crystal; method; remark; Schottky barrier height for electrons [eV]
Ni5Ga3 deposited on 4H-SiC (000-1); ML-r2SCAN with HSE06 band edges; this method failed a lab check; 1.20
ScPt deposited on In2AsP (001); ML-r2SCAN with HSE06 band edges; this method failed a lab check; -0.23
Mo2N deposited on GaAs (001); ML-r2SCAN with HSE06 band edges; this method failed a lab check; 0.66
VPd2 deposited on 6H-SiC (0001); ML-r2SCAN with HSE06 band edges; this method failed a lab check; 1.29
BaSi on InGaP2(110); ML-r2SCAN with HSE06 band edges; this method failed a lab check; 0.75
Ta3Sn deposited on Ge (111); ML-r2SCAN with HSE06 band edges; this method failed a lab check; 0.56
CrB deposited on AlP (001); ML-r2SCAN with HSE06 band edges; this method failed a lab check; 0.69
La2Sn5 on AlGaN2(000-1); ML-r2SCAN with HSE06 band edges; this method failed a lab check; 2.36
TiAl3 deposited on Ge (110); ML-r2SCAN with HSE06 band edges; this method failed a lab check; 0.45
Hf2Ni deposited on ZnO (0001); ML-r2SCAN with HSE06 band edges; this method failed a lab check; -0.33
Y2C deposited on diamond (001); ML-r2SCAN with HSE06 band edges; this method failed a lab check; 4.22
Be4B deposited on 4H-SiC (0001); ML-r2SCAN with HSE06 band edges; this method failed a lab check; 0.93
Sc5Si3 deposited on AlAs (001); ML-r2SCAN with HSE06 band edges; this method failed a lab check; 0.56
Zr2Cu deposited on 6H-SiC (000-1); ML-r2SCAN with HSE06 band edges; this method failed a lab check; 1.03
Pt3Ga on ZnO(000-1); ML-r2SCAN with HSE06 band edges; this method failed a lab check; 0.17
V3B2 deposited on CdS (0001); ML-r2SCAN with HSE06 band edges; this method failed a lab check; -0.22
LaSi deposited on diamond (110); ML-r2SCAN with HSE06 band edges; this method failed a lab check; 4.11
PtAl2 deposited on InAlAs2 (110); ML-r2SCAN with HSE06 band edges; this method failed a lab check; 0.53
CoAl deposited on F-terminated diamond (110); ML-r2SCAN with HSE06 band edges; this method failed a lab check; 1.04
EuSi2 deposited on H-terminated diamond (001); ML-r2SCAN with HSE06 band edges; this method failed a lab check; 3.68
MoPt2Si3 on AlGaAs2(001); ML-r2SCAN with HSE06 band edges; this method failed a lab check; 1.02
RuZn3 deposited on 3C-SiC (001); ML-r2SCAN with HSE06 band edges; this method failed a lab check; 0.52
Nb3Ge on GaN(0001); ML-r2SCAN with HSE06 band edges; this method failed a lab check; 0.72
Pt3Pb deposited on InGaP2 (001); ML-r2SCAN with HSE06 band edges; this method failed a lab check; 0.92
Ni2Ga3 deposited on β-Ga2O3 (100); ML-r2SCAN with HSE06 band edges; this method failed a lab check; 0.41
La3S4 deposited on diamond (110); ML-r2SCAN with HSE06 band edges; this method failed a lab check; 3.81
NbN deposited on BP (001); ML-r2SCAN with HSE06 band edges; this method failed a lab check; 1.22
AuGa2 deposited on Ge (001); ML-r2SCAN with HSE06 band edges; this method failed a lab check; 0.68
TaRu deposited on Cd2SeTe (110); ML-r2SCAN with HSE06 band edges; this method failed a lab check; -0.25
YAu deposited on Ge (110); ML-r2SCAN with HSE06 band edges; this method failed a lab check; 0.48
TiAl on N-terminated diamond(110); ML-r2SCAN with HSE06 band edges; this method failed a lab check; 2.67
YZn deposited on InAlAs2 (001); ML-r2SCAN with HSE06 band edges; this method failed a lab check; 0.20